ML estimates for known or invented materials.

Calculations on ScB2 on Ge(111) with ML-r²SCAN yield an interface energy of 1.08 J/m².
With ML-r2SCAN+rVV10, we obtain for Te2As2W4Se9 (R-3c) (remark: without LO-TO splitting) a top optical phonon of 300 cm-1.
Calculations on amorphous Ti68Bi22Mo10 oxide with ML-r2SCAN+rVV10 (remark: a learned potential made the glass) yield a density of 5.44 g/cm³.
With ML-r²SCAN, we obtain for RbNbO3 (Pbcm) a mean electron mass of 1.85 m_e.
Calculations on Pr3AlO6(310) surface (Cmc21, no. 36) with an ML model of the study of adsorption in HSE06 (starting from r2SCAN's structures) yield an adsorption energy of OH by HSE06 of 0.52 eV.
With ML-r2SCAN and r2SCAN+rVV10, we obtain for Sm2AlBS2F8 (P63/mmc, no. 194) a static permittivity of 9.0.
Calculations on Ta2Sb4O11 (P-1, no. 2) (at a temperature of 300 K) with ML-r²SCAN yield an isotopically pure lattice thermal conductivity of 1.70 W/(m K).
Calculations on SrAgSI (R-3m, no. 166) with ML-r2SCAN+rVV10 yield a mean electron mass of 0.33 m_e.
Calculations on monolayer antimonene on CuZn(110) with ML-r2SCAN+rVV10 yield a unrelaxed work of separation of 0.89 J/m².
Calculations on CH4BaN6O4 (P-1, no. 2) with ML-HSE06 yield an estimated band gap of 4.98 eV.
Calculations on I4/mmm In(110) deposited on I4/mcm BaTe2(112) with ML-r2SCAN+rVV10 with HSE06 band edges (remark: this method failed a lab check) yield an electron barrier of 0.66 eV.
Calculations on the Mo(110)–β-NaFeO2-structured LiGaO2(010) interface with ML-r2SCAN+rVV10 (remark: this method failed a lab check) yield a work of separation of 2.11 J/m².
With an ML model of the study of adsorption in HSE06 (starting from r2SCAN's structures), we obtain for SmCo2B2(210) surface (I4/mmm, no. 139) an adsorption energy of CO by HSE06 of -2.31 eV.
With ML-r2SCAN+rVV10, we obtain for a-TaSrTiHfOx (Ta:Sr:Ti:Hf = 60:19:12:9) (remark: a learned potential made the glass) a formation energy of -3.22 eV/atom.
Calculations on the Pb(111)–TiO2-terminated cubic perovskite-structured SrTiO3(001) interface with ML-r2SCAN+rVV10 with HSE06 band edges yield an electron barrier of 0.28 eV.
With ML-r²SCAN, we obtain for In and Ta on each other's sites in Sr4InTaO8 (Cmmm, no. 65) (charge: 0) an energy to exchange two nearby atoms of 0.76 eV.
Calculations on CsW3Te3(10-10) surface (P63/m, no. 176) with ML-r2SCAN+rVV10 yield a surface energy of 0.27 J/m2.
Calculations on La5Te7(101) surface (C2/m, no. 12) with ML-r2SCAN+rVV10 yield a surface energy of 0.54 J/m2.
With ML-r2SCAN+rVV10, we obtain for K6O2S (P41, no. 76) an estimated band gap of 1.75 eV.
With ML-r2SCAN+rVV10 with HSE06 band edges, we obtain for single-layer PtS2 on a Ni(100) electrode (remark: this method failed a lab check) an electron barrier of 1.25 eV.
With ML-r²SCAN, we obtain for RbC4O4N3H2 (P21/c, no. 14) an electronic permittivity of 2.74.
Calculations on F-43m GaN(110) on P6322 BaAl2O4(10-10) with ML-r2SCAN+rVV10 with HSE06 band edges yield a valence offset (film less substrate) of 1.45 eV.
Calculations on SrDy2O4 (Fd-3m, no. 227) with ML-r²SCAN yield a hole mass of 2.22 m_e.
With ML-r²SCAN, we obtain for Sr6MgAg(110) surface (I4/mmm, no. 139) a work function of 2.68 eV.